ML-r²SCAN+rVV10 gives amorphous 41.8Ga2O3·51.1GeO2·7.1ZnO (remark: a learned potential made the glass) a Young's modulus E of 92 GPa.
ML-r²SCAN+rVV10 predicts that a-Si80H20 (at.%, density 2.269 g/cm³) (remark: a learned potential made the glass) has a Young's modulus E of 100 GPa.
ML-r²SCAN+rVV10 predicts that amorphous 73.6ZrO2·22.8BaO·3.6Al2O3 (remark: a learned potential made the glass) has a Young's modulus E of 99 GPa.
ML-r²SCAN+rVV10 gives amorphous Ni65Si14Al13Zr8 oxide (remark: a learned potential made the glass) a Young's modulus E of 108 GPa.
ML-r²SCAN+rVV10 predicts that amorphous 41.2Ta2O5·52.9TiO2·3.7P2O5·2.2Al2O3 (remark: a learned potential made the glass) has a Young's modulus E of 95 GPa.
ML-r²SCAN+rVV10 predicts that a-Y58C14N13H15 (density 2.240 g/cm³) (remark: a learned potential made the glass) has a Young's modulus E of 72 GPa.
ML-r²SCAN+rVV10 predicts that amorphous 27.4B2O3·51.9SiO2·20.7Li2O (remark: a learned potential made the glass) has a Young's modulus E of 52.8 GPa.
ML-r²SCAN+rVV10 gives a-(SnO2)0.913(Ga2O3)0.054(In2O3)0.033 (remark: a learned potential made the glass) a Young's modulus E of 128 GPa.